crystal, symmetry, case, method, result
YTlSe3, Pnma, (121) surface, an ML model of the study of adsorption in HSE06 (starting from r2SCAN's structures), adsorption energy of F by HSE06 -0.12 eV
MgNiGe2O6, C2/c, (110) surface, ML-RPBE, adsorption energy of HCOO by RPBE -0.09 eV
Y2MnBBi, P2, (001) surface, ML-RPBE, adsorption energy of CO by RPBE -1.72 eV
LaPt2Au3, Imm2, (011) surface, an ML model of the study of adsorption in HSE06+D4 (starting from r2SCAN's structures), adsorption energy of H by HSE06+D4 -0.79 eV
Ag2Pt7, P-31m, (0001) surface, ML-DFT-r2SCAN, adsorption energy of C by r2SCAN 2.98 eV
CeCu6Si2, P4/mmm, (112) surface, ML-DFT-r2SCAN, adsorption energy of H2O by r2SCAN -0.81 eV
NaAlSe2, P6_3/mmc, (0001) surface, ML-DFT-r2SCAN, adsorption energy of O by r2SCAN 1.43 eV
ScGaO, P-3, (11-20) surface, ML-RPBE, adsorption energy of H by RPBE -0.23 eV